Machine-learning estimates, not calculations

Compound & Method & Remark & Work of separation (WoS) [J/m2] \\
\hline
A15 W(111)/InSe(0001) (P-6m2) interface & ML-predicted r2SCAN+rVV10 & this method failed a lab check: work of separation & 2.25 \\
hexagonal FeSn(10-10)/B3 BeTe(110) interface & ML-predicted r2SCAN+rVV10 & this method failed a lab check: work of separation & 0.69 \\